Estimates, from a fitted model

# ML-estimated modulus of rigidity [GPa]; ML-estimated highest phonon frequency [cm-1]; ML-estimated mean atomic volume [Å³]; ML-estimated Young's modulus [GPa]
TiZnCo2Sb2 | 56 280 17.35 150